Estimates for ideal, clean interfaces

When the MoO2(100) (P42/mnm)/ZrAl3(001) (I4/mmm) interface is calculated with estimated r2SCAN+rVV10, the work of separation W_sep is 2.44 J/m^2. When the ScPt(111) (Pm-3m)/Ho(0001) (P63/mmc) interface is calculated with estimated r2SCAN+rVV10, the work of separation W_sep is 3.31 J/m^2. When the Ga(100) (Cmce)/Li2Te(111) (Fm-3m) interface is calculated with estimated r2SCAN+rVV10 (remark: this method failed a lab check: work of separation), the work of separation W_sep is 0.52 J/m^2. We ran estimated r2SCAN+rVV10 on I4/mmm WSi2(101) on I4/mmm ZrH2(101) and found that its work of separation W_sep is 2.69 J/m^2. We ran estimated r2SCAN+rVV10 on Ce(111) on TiO2-ended BaTiO3(001) (cubic perovskite structure) (remark: this method failed a lab check: a work of adhesion's change between two substrates) and found that its work of separation W_sep is 2.92 J/m^2. We ran estimated r2SCAN+rVV10 on the MgSiAs2(100) (I-42d)/MgMoN2(10-10) (P63/mmc) interface and found that its work of separation W_sep is 1.76 J/m^2. When the Mg(0001) (P63/mmc)/BaAl2Te4(100) (P4/nbm) interface is calculated with estimated r2SCAN+rVV10 (remark: this method failed a lab check: work of separation), the work of separation W_sep is 0.26 J/m^2. When F-43m InSb(111)A on Fm-3m Li3Sb(111) is calculated with estimated r2SCAN+rVV10, the work of separation W_sep is 1.09 J/m^2. We ran estimated r2SCAN+rVV10 on the TaN(11-20) (P-62m)/PrCd(100) (Pm-3m) interface and found that its work of separation W_sep is 3.02 J/m^2. We ran estimated r2SCAN+rVV10 on the Nb5N6(10-10) (P63/mcm)/CaGeN2(110) (I-42d) interface (remark: this method failed a lab check: work of separation) and found that its work of separation W_sep is 2.97 J/m^2. We ran estimated r2SCAN+rVV10 on Fm-3m Ca(110) on Fd-3m Si(110) (remark: this method failed a lab check: work of separation) and found that its work of separation W_sep is 2.91 J/m^2. When the InSe(0001) (R3m)/CuBr(110) (F-43m) interface is calculated with estimated r2SCAN+rVV10, the work of separation W_sep is 0.19 J/m^2. We ran estimated r2SCAN+rVV10 on the As2O5(100) (P212121)/SrTiO3(100) (Pm-3m) interface and found that its work of separation W_sep is 1.69 J/m^2. When the TaO2(110) (P42/mnm)/LaCu2(0001) (P6/mmm) interface is calculated with estimated r2SCAN+rVV10, the work of separation W_sep is 2 J/m^2. We ran estimated r2SCAN+rVV10 on the WSi2(001) (I4/mmm)/Rb2O(110) (Fm-3m) interface (remark: this method failed a lab check: work of separation) and found that its work of separation W_sep is 1.75 J/m^2. When the Li(110) (Im-3m)/SrMg2As2(0001) (P-3m1) interface is calculated with estimated r2SCAN+rVV10 (remark: this method failed a lab check: work of separation), the work of separation W_sep is 0.92 J/m^2.